Values estimated by a neural network

Calculations on a film of ZrIr on a-Al2O3 with ML-r2SCAN meta-GGA (remark: a learned potential made the glass) yield a unrelaxed work of separation of 3.04 J/m².

With ML-r2SCAN meta-GGA, we obtain for orthorhombic Mn3SnI2 (space group Immm) a formation energy of -0.27 eV per atom.